Approximate values from a learned model for possibly hypothetical materials (not simulated directly):

SnF3 (100)/Mg (0001) interface by ML-r2SCAN+rVV10 (remark: this method failed a lab check) => work of interfacial separation 1.3 J/m2
InTaO4 (010)/rock-salt NbN (100) interface by ML-r2SCAN+rVV10 (remark: this method failed a lab check) => work of interfacial separation 1.9 J/m2
CrO2 (110)/InI (010) interface by ML-r2SCAN+rVV10 (remark: this method failed a lab check) => work of interfacial separation 0.9 J/m2
ScGe (010)/Ti3Ge (110) interface, lattice match 4 by ML-r2SCAN+rVV10 (remark: this method failed a lab check) => work of interfacial separation 2.5 J/m2